Estimated by a model fitted to DFT

| Crystal | Functional | Remark | W_sep [J/m²] |
|---|---|---|---|
| FeNi3 (110) grown on Zr3GeO8 (001) | ML-predicted r2SCAN+rVV10 | this method failed a lab check: work of separation | 1.98 |
| BaAg2 (112) grown on Pa (101) | ML-predicted r2SCAN+rVV10 | - | 2.02 |